These calculated values have been blurred a little, so none is exact.

We consider the ZnSTe (Te content 12.5%)/ZnMgS (Zn content 56.25%) heterojunction (substrate: Zn0.75Mg0.25S(001)), for which the approximate HSE06 with spin–orbit coupling hole barrier from the first layer into the second is about 1.07 eV.
Note on the InGaP (In content 31.25%)/In0.0625Al0.9375As0.125P0.875 heterojunction (substrate: GaAs(001)): hole barrier from the first layer into the second with approximate HSE06 with spin–orbit coupling is 0.2 eV.
If approximate HSE06 with spin–orbit coupling is used for Hg0.25Zn0.5625Cd0.1875S0.5625Se0.25Te0.1875/Zn0.6875Mg0.3125Se on GaAs(001), the resulting hole barrier from the first layer into the second is 0.47 eV.
Result for β-In0.25Ga1.75O3/β-Al1.25In0.25Ga0.5O3 on β-Ga2O3(−201) (remark: this method failed a lab check: barrier for holes), approximate dielectric-dependent hybrid with spin–orbit coupling level, hole barrier from the first layer into the second: 0.5 eV.
The approximate HSE06 with spin–orbit coupling functional places the hole barrier from the first layer into the second for the Si0.59375Ge0.34375Sn0.0625/Ge heterojunction (substrate: Ge(110)) at -0.2 eV.
Within the approximate dielectric-dependent hybrid with spin–orbit coupling approximation, the hole barrier from the first layer into the second for the SrTiO3/BiAl0.25Sc0.75O3 heterojunction (substrate: SrTiO3(001)) takes the value -0.78 eV.
